Estimated by a model fitted to DFT

Task: estimate the estimated r2SCAN+rVV10 result for Pm-3m ZrIr3(110) on I4/mmm Ba2ZnN2(101) (remark: this method failed a lab check: work of separation).
Answer: work of separation 2.13 J/m2

Task: estimate the estimated r2SCAN+rVV10 result for CoSi2(111) grown on LaBi(100).
Answer: work of separation 1.54 J/m2

Q: What does estimated r2SCAN+rVV10 give for LaSe(100) grown on K2SnCl6(100) (remark: this method failed a lab check: work of separation)?
A: The work of separation is 0.92 J/m2.

Task: estimate the estimated r2SCAN+rVV10 result for ZrMo2(110) grown on C-type Pr2O3(110) (remark: this method failed a lab check: work of separation).
Answer: work of separation 2.22 J/m2